ML estimates for possibly hypothetical materials

We ran ML-r²SCAN on a learned potential's paths on Br migration by the vacancy mechanism in Ba2As7Br (space group P21/m) (charge: -1, path: the easiest) and found that its migration energy is 1.25 eV.
When Cd migration by the interstitial mechanism in CdZnAsP (space group P212121) (charge: 3, path: the easiest) is calculated with ML-r²SCAN+rVV10 on a learned potential's paths, the migration energy is 0.28 eV.
When Ba vacancy (V<sub>Ba</sub>) diffusion in barium molybdenum oxide Ba<sub>3</sub>MoO<sub>6</sub> (space group R-3, no. 148) (ion charge: 2, path: the easiest) is calculated with ML-r²SCAN on a learned potential's paths, the migration energy is 0.99 eV.
We ran ML-r²SCAN on a learned potential's paths on Sn vacancy (V<sub>Sn</sub>) diffusion in magnesium tin oxide MgSnO<sub>3</sub> (space group P2<sub>1</sub>/c, no. 14) (ion charge: 1, path: the easiest) and found that its migration energy is 2.00 eV.
We ran ML-r²SCAN on a learned potential's paths on Cu vacancy (V<sub>Cu</sub>) diffusion in intermetallic Cu<sub>3</sub>Al (space group Fm-3m, no. 225) (path: the easiest) and found that its migration energy is 0.57 eV.
When Ru hopping between interstitial positions in lanthanum cobalt ruthenium silicide La<sub>4</sub>CoRu<sub>3</sub>Si<sub>4</sub> (space group P-4m2, no. 115) (path: the easiest) is calculated with ML-r²SCAN on a learned potential's paths, the migration energy is 1.32 eV.
When Ca migration by the vacancy mechanism in Ca3P6O6N8 (space group P-3) (charge: 3, path: the easiest) is calculated with ML-r²SCAN on a learned potential's paths, the migration energy is 1.99 eV.
We ran ML-r²SCAN on a learned potential's paths on Te migration by the vacancy mechanism in K5TeSe2 (space group I4/m) (charge: 2, path: the easiest) and found that its migration energy is 1.01 eV.